Machine-learning estimates, not calculations

compound, method, remark, work of separation [J/m²]
Cmcm LaRh(010) on P-3m1 MgBr2(0001), ML-predicted r2SCAN+rVV10, this method failed a lab check: work of separation, 0.34
orthorhombic LaRh(010) covered by cubic NdSe(100), ML-predicted r2SCAN+rVV10, -, 1.01
orthorhombic Li2PdO2(001) covered by hexagonal Ru(10-11), ML-predicted r2SCAN+rVV10, this method failed a lab check: work of separation, 1.18
Pb(001) on InTaO4(010) (wolframite structure), ML-predicted r2SCAN+rVV10, this method failed a lab check: a work of adhesion's change between two substrates, 0.63
Fm-3m PrH2(111) on P63/mmc RhTe(10-10), ML-predicted r2SCAN+rVV10, -, 1.49
Fd-3m ZrMo2(110) on Pna21 ZnGeN2(010), ML-predicted r2SCAN+rVV10, this method failed a lab check: work of separation, 3.41
rhombohedral TlSbTe2(0001) covered by hexagonal Ti(0001), ML-predicted r2SCAN+rVV10, this method failed a lab check: work of separation, 1.85
cubic ScPt(110) covered by cubic YbIn(111), ML-predicted r2SCAN+rVV10, -, 2.22
tetragonal CuGaSe2(103) covered by cubic Al(100), ML-predicted r2SCAN+rVV10, this method failed a lab check: work of separation, 1.25
cubic Rh(110) covered by tetragonal Nb5Te4(100), ML-predicted r2SCAN+rVV10, -, 1.76
hexagonal Y5Ge3(10-10) covered by cubic LaRh2(110), ML-predicted r2SCAN+rVV10, -, 3.12
R32 Ni3Se2(10-11) on P213 PdGa(100), ML-predicted r2SCAN+rVV10, -, 1.39
P-6m2 ZrTe(10-11) on Pm-3m ZrIr3(111), ML-predicted r2SCAN+rVV10, -, 3.79
rhombohedral GeSb2Te4(0001) covered by trigonal HfSe2(0001), ML-predicted r2SCAN+rVV10, -, 0.25
RuAl(110) in contact with rock salt-type TaN(110), ML-predicted r2SCAN+rVV10, "this method has passed no lab check, and failed one on pairs that react", 4.24
tetragonal FePt(001) covered by cubic LuRh2(110), ML-predicted r2SCAN+rVV10, -, 4.18
rhombohedral ZnSnF6(01-12) covered by monoclinic MoO2(100), ML-predicted r2SCAN+rVV10, this method failed a lab check: work of separation, 1.37
hexagonal Pr(0001) covered by tetragonal Pa(101), ML-predicted r2SCAN+rVV10, -, 2.43
orthorhombic V2C(111) covered by cubic VTc(110), ML-predicted r2SCAN+rVV10, -, 4.9
orthorhombic SrNbO3(010) covered by cubic V(110), ML-predicted r2SCAN+rVV10, -, 3.29
cubic ZnS(110) covered by orthorhombic CrB4(100), ML-predicted r2SCAN+rVV10, this method failed a lab check: work of separation, 2.61
Pm-3m HoTl(111) on P63/mmc Os(0001), ML-predicted r2SCAN+rVV10, -, 3.33
cubic Lu2O3(110) covered by cubic Sr3BiN(110), ML-predicted r2SCAN+rVV10, -, 1.17
Os(0001) in contact with YAlO3(001), ML-predicted r2SCAN+rVV10, this method failed a lab check: a work of adhesion's change between two substrates, 1.69